Estimates for ideal, clean interfaces

Formula & Functional & Work of separation [J m⁻²] \\
\hline
ZrGe(001) [Pnma] deposited on Co2MnSi(111) [Fm-3m] & estimated r2SCAN+rVV10 & 4.05 \\